{"compound": "InLiO8W3", "space_group": "P3m1", "method": "ML-HSE06", "electronic dielectric constant": 5.62}
{"compound": "amorphous Si0.79Ba0.11P0.1O1.94", "method": "ML-r²SCAN with HSE06's shift", "remark": "a learned potential made the glass; this method failed a lab check", "estimated optical gap E_opt from Tauc extrapolation [eV]": 6.90}
{"compound": "Li4Sr3Hf2N6", "space_group": "C2/m", "system": "(510) surface, from the bulk band edges", "method": "ML-r2SCAN", "ionization potential [eV]": 2.90}
{"compound": "C12H18N2O3Se", "space_group": "P-1", "method": "ML-HSE06", "estimated band gap [eV]": 4.27}
{"compound": "RbHC4O4Cl6", "space_group": "C2/c", "method": "ML-r2SCAN", "electronic contribution to the dielectric constant from r2SCAN": 2.52}
{"compound": "GeInTe", "space_group": "R-3m", "system": "(0001) face", "method": "ML-r²SCAN+rVV10", "ionization potential [eV]": 5.27}
{"compound": "YGe on 6H-SiC(000-1)", "method": "ML-r²SCAN with HSE06 band edges", "remark": "this method failed a lab check", "n-type Schottky barrier [eV]": 2.03}
{"compound": "KMnCl3·2H2O", "space_group": "P-1", "method": "ML-r²SCAN+U", "G-modulus [GPa]": 8.8}
{"compound": "PRh2Sr8", "space_group": "C2/m", "method": "ML-r²SCAN+rVV10", "ωp [eV]": 1.87}
{"compound": "orthorhombic RuAs2(101) on top of tetragonal SnO(001)", "method": "ML-r²SCAN+rVV10 with HSE06 band edges", "valence band offset Ev(RuAs2) − Ev(SnO) [eV]": -0.02}
{"compound": "ordered In0.75Al0.25N", "space_group": "Cm", "system": "nitrogen self-interstitial (N(i))", "method": "ML-HSE06", "remark": "further charges may be stable", "(0/+1) thermodynamic transition level above the valence band edge [eV]": 1.36}
{"compound": "cubic HfB12(110) contact on β-TeO3(11-20)", "method": "ML-r²SCAN+rVV10 with HSE06 band edges", "remark": "this method failed a lab check", "n-type Schottky barrier [eV]": -0.27}